Surrogate-model predictions

Compound	Space group	System	Method	Remark	Result
monoclinic ZrO2	-	nearest-neighbour pair of one Na atom in an interstitial position and Li at an interstitial site	estimated HSE06	shallow levels aren't counted	+2/0 transition level relative to the CBM (downward) 0.42 eV
anatase TiO2	I41/amd	C on O's site next to Mg on Ti's site	surrogate HSE06	shallow levels aren't counted	CBM-referenced depth of ε(+2/0) 0.21 eV
monoclinic HfO2	-	complex of a Nb atom occupying a Hf site and P replacing an O atom	estimated HSE06	shallow levels aren't counted	ε(+8/+6) measured down from the conduction band edge 4.69 eV
HfSiO4	I41/amd	nearest-neighbor pair of a titanium atom occupying a silicon site and cadmium substituting for hafnium	ML-HSE06	shallow levels aren't counted	+1/0 level below the conduction band minimum 7 eV